Machine-learning estimates, not calculations

Formula  Theory  Remark  W$_{sep}$ [J/m²]
D022 NbGa$_3$(112)/aragonite-type LaBO$_3$(100) interface  ML-estimated r²SCAN+rVV10  this method failed a lab check: work of separation  1.04